Estimates, from a fitted model

For each compound: ML-estimated linear thermal expansivity [10⁻⁶/K]; ML-estimated average volume per atom [Å³]; ML-estimated bulk modulus [GPa]; ML-estimated Debye temperature Θ_D [kelvin]; ML-estimated enthalpy of formation from the elements [eV atom⁻¹]
tetragonal SmMgGe [I41md] is 13.9 23.1 67 327 -0.72
Ti6Co4GeRu is 9.3 13.86 180 430 -0.55
LiAuBr4 is 33.0 27.6 15 125 -0.71
Zn2.5Mg0.5O4 is 7.1 11.45 140 442 -1.76
Na2GeZnSe4 is 23.8 23.9 29 210 -0.87
Pr4In2Te9 is 14.7 31.7 48 193 -1.27
RbCl0.1Br0.9O3 is 56.3 18.07 18 217 -0.76
Hg2Ag is 28.9 20.9 53 124 -0.05
Eu0.75Ca0.25 is 28.9 46.3 12 128 -0.10
VC0.8Sb0.2 is 9.5 11.00 210 550 -0.48
CsAs(LiO2)2 is 22.6 14.84 43 323 -2.12
BaNaFeF6 is 17.1 14.81 43 304 -3.22
In0.1Pt0.9 [Fm-3m] is 9.2 15.34 260 231 -0.13
KHg4As3 is 26.1 26.1 33 125 -0.10
LiBaBr3 is 39.7 28.5 27 192 -2.30
Mn2Cu2O7 is 9.7 10.41 90 432 -1.24
Na6WN4 is 24.3 15.28 50 366 -0.47
Ti0.3Mn0.7 is 13.7 13.19 140 460 -0.28
LaO is 11.1 17.13 130 357 -3.13
Nb6BGe2 is 8.2 15.86 200 451 -0.52
Ti3SO9 is 8.0 12.45 100 516 -2.71
ScNd2TaO7 is 8.4 13.32 160 454 -3.68
TiMnFeNi is 12.5 12.55 150 415 -0.27
BaSiTaO6Cl is 9.9 15.89 71 347 -2.90